Surrogate-model predictions

compound; functional; remark; W_sep [J/m^2]
Fm-3m Co2MnAl(111) on I4/mmm Bi2O2Se(112); surrogate r²SCAN+rVV10; this method failed a lab check: work of separation; 2.3
Pnma YScO3(001) on Fm-3m NaCl(100); surrogate r²SCAN+rVV10; -; 0.62
film of orthorhombic CaTiO3 (010) on rhombohedral BaSnF6 (10-10); surrogate r²SCAN+rVV10; -; 0.99
film of trigonal TiSe2 (0001) on monoclinic TaSb2 (001); surrogate r²SCAN+rVV10; -; 1.62
film of bcc Nb (110) on bcc K (100); surrogate r²SCAN+rVV10; -; 0.78
film of C15 ScNi2 (111) on hexagonal SrAg5 (0001); surrogate r²SCAN+rVV10; -; 2.65
Fm-3m LaBi(100) on Fm-3m CrN(100); surrogate r²SCAN+rVV10; this method failed a lab check: work of separation; 1
film of WC-type MoP (10-10) on cubic CdSe (110); surrogate r²SCAN+rVV10; this method failed a lab check: work of separation; 0.73
film of TaN (11-20) (P-62m) on tetragonal CuAlSe2 (101); surrogate r²SCAN+rVV10; this method failed a lab check: work of separation; 0.9
film of L12 NbRh3 (110) on orthorhombic Sr2Nb2O7 (010); surrogate r²SCAN+rVV10; this method failed a lab check: work of separation; 1.79
film of monoclinic Ni3Sn4 (100) on orthorhombic SrSn (001); surrogate r²SCAN+rVV10; -; 1.82
film of AlB2-type YbSi2 (11-20) on fcc Cu (111); surrogate r²SCAN+rVV10; -; 2.3
film of α-Pt2Si (100) on orthorhombic AgCu2PS4 (010); surrogate r²SCAN+rVV10; this method failed a lab check: work of separation; 1.2
film of tetragonal W2B (101) on tetragonal MoO2 (100); surrogate r²SCAN+rVV10; -; 3
I-4 Ni3P(100) on P63/mmc Sm(0001); surrogate r²SCAN+rVV10; -; 3.61
film of rhombohedral NiS (11-20) on bcc Na (110); surrogate r²SCAN+rVV10; -; 1.89
film of orthorhombic PdGe (111) on cubic LaSn3 (100); surrogate r²SCAN+rVV10; -; 2.14
I4/mmm Sr4As2O(110) on Cmc21 Rb2Se3(110); surrogate r²SCAN+rVV10; -; 0.59
Pm-3m TiRu(111) on Fd-3m ZnGa2O4(111); surrogate r²SCAN+rVV10; this method failed a lab check: work of separation; 3.54
film of tetragonal MoO2 (001) on hexagonal Ta2AlC (0001); surrogate r²SCAN+rVV10; -; 3.87
RuAl(110) on BeAl2O4(101) (olivine structure); surrogate r²SCAN+rVV10; this method failed a lab check: a work of adhesion's change between two substrates; 1.55
film of monoclinic Nb2O5 (001) on cubic Li2AgSb (110); surrogate r²SCAN+rVV10; -; 1.51
film of hexagonal AlN (10-10) on rhombohedral KLaTe2 (10-14); surrogate r²SCAN+rVV10; -; 1.38
film of cubic ErSb (100) on fcc Au (100); surrogate r²SCAN+rVV10; -; 1.81
film of tetragonal FeNi (001) on half-Heusler LiZnN (110); surrogate r²SCAN+rVV10; this method failed a lab check: work of separation; 2.75
Pm-3m Cu3Au(111) on P-3m1 TiS2(0001); surrogate r²SCAN+rVV10; this method failed a lab check: work of separation; 1.2
film of orthorhombic KAuO2 (010) on cubic BaSnO3 (100); surrogate r²SCAN+rVV10; -; 0.65
film of tetragonal Ir3Si (101) on trigonal Nd2O2S (0001); surrogate r²SCAN+rVV10; this method failed a lab check: work of separation; 1.64
film of cubic FeRh (111) on bcc Na (110); surrogate r²SCAN+rVV10; -; 1.73
film of tetragonal Ba2Nb5O9 (001) on orthorhombic Y3Ge4 (001); surrogate r²SCAN+rVV10; -; 1.48
film of bcc W (100) on trigonal IrGe4 (0001); surrogate r²SCAN+rVV10; -; 4.52
film of orthorhombic W2C (101) on α-Po (100); surrogate r²SCAN+rVV10; -; 2.53